Task: estimate the ML-r2SCAN result for Ag2Ca3Ga9La3Pd3 (space group R3m).
Answer: plasma frequency 3.09 eV

Task: estimate the ML-r2SCAN result for MoTe6V3 (space group R32).
Answer: G 35.8 GPa

Task: estimate the ML-r2SCAN result for amorphous Pb47Ni39Zr7Al7 oxide (remark: a learned potential made the glass).
Answer: zero-frequency dielectric constant 17.7

Q: What does ML-HSE06 give for the N_O defect in LaO12Y7 (space group C2/c) (remark: further charges may be stable)?
A: The (0/−1) level relative to the valence band maximum is 2.33 eV.

Q: What does ML-r2SCAN+rVV10 with HSE06 band edges give for the Pd(110)–1L-ZrS3 interface (remark: this method failed a lab check)?
A: The Schottky barrier to the conduction band is 0.47 eV.

Q: What does ML-r2SCAN give for NaVSi4 (space group P6/mmm)?
A: The bulk modulus is 60 GPa.

Q: What does ML-r2SCAN give for a (10-10) slab of InSb2Ti3 (space group P63/mmc)?
A: The DFT-r2SCAN adsorption energy of atomic oxygen is -2.51 eV.

Q: What does ML-r2SCAN+rVV10 with HSE06 band edges give for the PdBi2–1L-MoSSe (Se side down) interface (remark: this method failed a lab check)?
A: The Schottky barrier to the conduction band is 0.51 eV.

Task: estimate the ML-r2SCAN result for a crystalline Pt3WN4/ZrO2 stack, interfacial oxygen 2 nm⁻² (remark: a learned potential made the glass).
Answer: unrelaxed Wad 2.96 J m⁻²

Q: What does ML-HSE06 give for the Hf_i defect in HfPb2S6Th (space group P21/c) (remark: further charges may be stable)?
A: The (+1/0) level relative to the valence band maximum is 2.25 eV.

Q: What does ML-r2SCAN give for Ge3NiSr (space group I4mm)?
A: The resistivity ρ at 300 K is 19.5 uOhm cm.

Task: estimate the ML-r2SCAN with HSE06 band edges result for a MgAu/Ga2AsSb(110) Schottky junction (remark: this method failed a lab check).
Answer: Schottky barrier to the conduction band 0.19 eV

Q: What does ML-r2SCAN with HSE06 band edges give for O vacancy in CaHfO3 (space group P1) (in the growth that favours it most) (remark: further charges may be stable)?
A: The formation energy (EF = Eg/2) is -0.69 eV.

Q: What does ML-DD-RSH-CAM give for N on Te's site in MgTe2O5 (space group Pbcn) (remark: further charges may be stable)?
A: The (0/−1) level relative to the valence band maximum is 1.23 eV.

Q: What does an ML model of the study of adsorption in HSE06+D4 (starting from r2SCAN's structures) give for the (0001) surface of Nb4VS8 (space group P63/mmc)?
A: The ΔE_ads of F (HSE06-D4) is -2.08 eV.

Q: What does ML-r2SCAN give for AlCu2Y2 (space group Immm)?
A: The G is 30.1 GPa.